Within ML-r2SCAN+U and HSE06, TlFe(GaO3)2 [R-3] is found to have a strongest infrared line of 396 cm-1.
Within ML-r2SCAN, tetragonal neodymium oxybromide [P4/nmm] is found to have a strongest infrared line of 358 cm-1.
triclinic Cs2CuO4Ta [P1] was studied in ML-r2SCAN, where its strongest infrared line equals 807 cm-1.
Within ML-r2SCAN, trigonal Ba4O5Rb2 [P-3m1] is found to have a strongest infrared line of 144 cm-1.
Within ML-r2SCAN, tetragonal AuBa2InO4 [P4/mmm] is found to have a strongest infrared line of 401 cm-1.
triclinic CuK6O10Sc4 [P-1] was studied in ML-r2SCAN and HSE06, where its strongest infrared line equals 355 cm-1.
monoclinic Ag2BaGeO2Te2 [C2] was studied in ML-r2SCAN+rVV10 and r2SCAN, where its strongest infrared line equals 712 cm-1.
orthorhombic Mg3Te4 [Fdd2] was studied in ML-r2SCAN, where its strongest infrared line equals 236 cm-1.
Within ML-r2SCAN, SrBe2As2 [P-3m1] is found to have a strongest infrared line of 384 cm-1.
trigonal Cu2Mn2P3S3Se9Te [P3221] was studied in ML-r2SCAN, where its strongest infrared line equals 489 cm-1.
Within ML-r2SCAN, Cs3AgP2O6F2 [P-3m1] is found to have a strongest infrared line of 1082 cm-1.
InB11O17 [P63/mmc] was studied in ML-r2SCAN, where its strongest infrared line equals 1345 cm-1.